ML-r2SCAN+U gives CaPo3Pb4O12 (Im-3, No. 204) an estimated min. direct gap of 1.55 eV. ML-r2SCAN predicts that TlCd2MnO4(OH)4 (P-1) has an estimated min. direct gap of 0.82 eV. ML-HSE06 predicts that Mo2Y2O7 (Pnnm, No. 58) has an estimated min. direct gap of 1.45 eV. ML-r2SCAN+rVV10 gives TcHgSe2 (I23, No. 197) an estimated min. direct gap of 0.92 eV. ML-HSE06 gives Zn6Be3MgCa2O12 (R3m, No. 160) an estimated min. direct gap of 3.54 eV. ML-HSE06 gives RbNaPuO4 (Cmcm) an estimated min. direct gap of 2.67 eV. ML-HSE06 predicts that RbMg2AuS2 (C2/m) has an estimated min. direct gap of 2.67 eV. ML-HSE06 gives Li5Ni2C2O14P2 (Pm, No. 6) an estimated min. direct gap of 1.28 eV. ML-HSEsol gives LuHfSbO6 (P212121) an estimated min. direct gap of 5.42 eV. ML-HSE06 gives MgBiYSiO6 (Pc, No. 7) an estimated min. direct gap of 4.58 eV. ML-HSE06 gives CsNbP2O8 (P-3, No. 147) an estimated min. direct gap of 4.52 eV. ML-HSE06 gives Na5TlS4 (P21/m) an estimated min. direct gap of 2.34 eV. ML-r2SCAN predicts that RuLiNaF6 (P1, No. 1) has an estimated min. direct gap of 0.71 eV. ML-r2SCAN gives Ta5YK2O15 (Cmmm, No. 65) an estimated min. direct gap of 3.37 eV. ML-r2SCAN+rVV10 gives B2SeSO (P2/c, No. 13) an estimated min. direct gap of 2.92 eV. ML-HSE06 predicts that IrLiK2H6 (Fm-3m, No. 225) has an estimated min. direct gap of 4.51 eV. ML-r2SCAN+rVV10 predicts that SnAlAsSe4 (P21) has an estimated min. direct gap of 1.67 eV. ML-r2SCAN gives lanthanum fluoride selenide (P63/mmc, No. 194) an estimated min. direct gap of 2.20 eV. ML-r2SCAN+U predicts that AcPuO4 (I41/amd) has an estimated min. direct gap of 1.06 eV. ML-HSE06 gives calcium ferrite-type strontium indate an estimated min. direct gap of 3.59 eV. ML-r2SCAN+rVV10 predicts that SnCrLiS4 (Pm, No. 6) has an estimated min. direct gap of 1.51 eV. ML-HSE06 gives Al2Ni6O9 (R-3, No. 148) an estimated min. direct gap of 4.88 eV. ML-r2SCAN+U predicts that VCo3O8 (P63mc, No. 186) has an estimated min. direct gap of 1.25 eV. ML-HSE06 predicts that Na3Li6La2YTe9 (P1) has an estimated min. direct gap of 2.35 eV.